Task: estimate the ML-r2SCAN+rVV10 result for the hexagonal PrBr3(10-11)/orthorhombic InS(101) interface (remark: this method failed a lab check).
Answer: work of separation 0.34 J/m²

Q: What does ML-r2SCAN+rVV10 give for the fcc Cu(111)/cubic Laves phase NdPt2(111) interface (remark: this method failed a lab check)?
A: The work of separation is 3.05 J/m².

Q: What does ML-r2SCAN+rVV10 give for the HfO2(011) [Pbca]/TiSi2(111) [Fddd] interface (remark: this method failed a lab check)?
A: The work of separation is 1.41 J/m².

Q: What does ML-r2SCAN+rVV10 give for the tetragonal NbP(001)/trigonal SrMg2Bi2(0001) interface (remark: this method failed a lab check)?
A: The work of separation is 2.07 J/m².

Task: estimate the ML-r2SCAN+rVV10 result for the hexagonal InGaO3(11-20)/cubic GaP(110) interface (remark: this method failed a lab check).
Answer: work of separation 1.26 J/m²

Task: estimate the ML-r2SCAN+rVV10 result for the cubic FeCo(110)/wurtzite-stannite Cu2ZnSiS4(010) interface (remark: this method failed a lab check).
Answer: work of separation 1.52 J/m²

Task: estimate the ML-r2SCAN+rVV10 result for the cubic TiRu(100)/cubic ZnS(110) interface (remark: this method failed a lab check).
Answer: work of separation 2.50 J/m²

Task: estimate the ML-r2SCAN+rVV10 result for the marcasite-type OsSb2(010)/cubic TiN(100) interface, lattice match 2 (remark: this method failed a lab check).
Answer: work of separation 0.99 J/m²

Task: estimate the ML-r2SCAN+rVV10 result for the δ-Ni2Si(001)/orthorhombic CaSc2O4(001) interface (remark: this method failed a lab check).
Answer: work of separation 1.66 J/m²

Q: What does ML-r2SCAN+rVV10 give for the scheelite CaWO4(001)/cubic TlBr(110) interface (remark: this method failed a lab check)?
A: The work of separation is 0.43 J/m².

Task: estimate the ML-r2SCAN+rVV10 result for the cubic Ir(111)/zircon-type HfSiO4(100) interface (remark: this method failed a lab check).
Answer: work of separation 1.20 J/m²

Task: estimate the ML-r2SCAN+rVV10 result for the cubic RuAl(110)/rhombohedral GeSb2Te4(0001) interface (remark: this method failed a lab check).
Answer: work of separation 1.65 J/m²

Q: What does ML-r2SCAN+rVV10 give for the cubic BeSe(110)/orthorhombic Ag2BaSnS4(001) interface (remark: this method failed a lab check)?
A: The work of separation is 0.39 J/m².

Task: estimate the ML-r2SCAN+rVV10 result for the tetragonal Zr2Si(001)/tetragonal SnO2(100) interface (remark: this method failed a lab check).
Answer: work of separation 5.00 J/m²

Q: What does ML-r2SCAN+rVV10 give for the hexagonal TiB2(0001)/perovskite GdScO3(001) interface (remark: this method failed a lab check)?
A: The work of separation is 3.02 J/m².

Task: estimate the ML-r2SCAN+rVV10 result for the hexagonal LaGa2(10-12)/orthorhombic K2PtS2(011) interface (remark: this method failed a lab check).
Answer: work of separation 0.86 J/m²

Q: What does ML-r2SCAN+rVV10 give for the antifluorite Ir2P(110)/cubic YSb(100) interface (remark: this method failed a lab check)?
A: The work of separation is 2.20 J/m².

Q: What does ML-r2SCAN+rVV10 give for the trigonal NiTe2(0001)/orthorhombic Cu2GeTe3(101) interface (remark: this method failed a lab check)?
A: The work of separation is 0.53 J/m².

Task: estimate the ML-r2SCAN+rVV10 result for the tetragonal Ba4As2O(001)/cubic AlSb(111)A interface, lattice match 2 (remark: this method failed a lab check).
Answer: work of separation 1.02 J/m²

Q: What does ML-r2SCAN+rVV10 give for the monoclinic Pt5Se4(001)/hexagonal WS2(0001) interface (remark: this method failed a lab check)?
A: The work of separation is 0.35 J/m².

Task: estimate the ML-r2SCAN+rVV10 result for the cubic MgRh2O4(110)/orthorhombic P2O5(100) interface (remark: this method failed a lab check).
Answer: work of separation 0.72 J/m²

Task: estimate the ML-r2SCAN+rVV10 result for the monoclinic Te2O5(001)/SbF3(101) [Pnma] interface (remark: this method failed a lab check).
Answer: work of separation 0.56 J/m²

Task: estimate the ML-r2SCAN+rVV10 result for the hexagonal NiAs(10-10)/hexagonal Nb2GaC(0001) interface, lattice match 2 (remark: this method failed a lab check).
Answer: work of separation 3.57 J/m²

Task: estimate the ML-r2SCAN+rVV10 result for the tetragonal PdS(110)/rhombohedral LiCoO2(0001) interface (remark: this method failed a lab check).
Answer: work of separation 0.81 J/m²